{"formula": "ordered Mg0.8Cd0.2S", "sg": "C2/m, no. 12", "xc": "ML-r²SCAN+rVV10", "electron band mass [m_e]": 0.38}
{"formula": "C13H16FBrOTe", "sg": "P-1", "xc": "ML-r²SCAN+rVV10", "electron band mass [m_e]": 4.8}
{"formula": "Li2La2Al16Te5C8S7", "sg": "P3m1, no. 156", "xc": "ML-r²SCAN+rVV10", "electron band mass [m_e]": 0.49}
{"formula": "Y3BiSe6", "sg": "Cmc21", "xc": "ML-r²SCAN+rVV10", "electron band mass [m_e]": 0.82}
{"formula": "RbCr2InI6", "sg": "C2/c, no. 15", "xc": "ML-r²SCAN+U+rVV10", "electron band mass [m_e]": 5.1}
{"formula": "La3CuGeS7", "sg": "P63, no. 173", "xc": "ML-r2SCAN", "electron band mass [m_e]": 0.99}
{"formula": "SnMoF5", "sg": "C2/c, no. 15", "xc": "ML-r²SCAN+U", "electron band mass [m_e]": 0.98}
{"formula": "AlGa3P4Se16", "sg": "P-1", "xc": "ML-r²SCAN+rVV10", "electron band mass [m_e]": 1.52}